Surrogate-model predictions

With ML-estimated HSE06, we obtain for one La atom in place of a host Al atom and substitutional Ca on the Al site side by side in w-AlN a binding energy associated with Ca_Al(+1) + La_Al(+1) → Ca_Al–La_Al(+2) of 0.04 eV. With ML-estimated HSE06, we obtain for a complex of a N_O substitution and substitutional N on the O sublattice in monoclinic HfO2 a fixed-charge binding energy for N_O(+1) + N_O(+2) → N_O–N_O(+3) of 3.45 eV.